However they are worded, all statements below give machine-learned estimates of the named method's results, not calculations or measurements. Some random noise has been added.

For the neutral-state binding energy for a single Ta interstitial next to one Ag atom in place of a host Ge atom in germanium, the ML-estimated HSE06 value is 1.8 eV.
For the binding energy (neutral pair relative to its separate neutral parts, positive if bound) for the 1NN complex of Bi substituting for O with an interstitial Mo atom in Si2N2O, the ML-estimated HSE06 value is about 4.2 eV.
For Ag(001) on SiO2(0001) (quartz structure) with a sheet density of 7.8e14 S atoms per cm² trapped beneath the film (remark: this method failed a lab check: a work of adhesion's change between two substrates), the ML-estimated r2SCAN+rVV10 relaxed film-substrate work of separation is about 0.30 J/m2.
Checked the ML-estimated r2SCAN work of separation (relaxed, with the impurity staying on whichever surface gives the lower energy) for the Ti(0001)/rutile-type ZnF2(100) interface with P at a dose of 4.1e14 cm^-2 (remark: not checked against measurements) and got 2.0 J/m².
With ML-estimated HSE06, the pairing energy (isolated neutral defects minus neutral pair, positive if bound) for the C_i defect and a single Sr atom replacing Si in adjacent positions in the SiGe, ordered as zinc blende (the real alloy is random) lattice is about 0.98 eV.
ML-estimated HSE06 puts the binding energy (cost of moving the two defects far apart, all species neutral) for a pair of adjacent defects in SiGe, ordered as zinc blende (the real alloy is random) comprising the V_Ge defect and a single In atom replacing Ge at 2.0 eV.
Based on ML-estimated r2SCAN, the relaxed separation work for a layer of Ni(111) on a substrate of Ti-ended Ti3AlC2(0001) (312 MAX structure) with 10.8 Cl atoms per square nanometre sandwiched between them (remark: not checked against measurements) is estimated at about 0.0 J/m2.
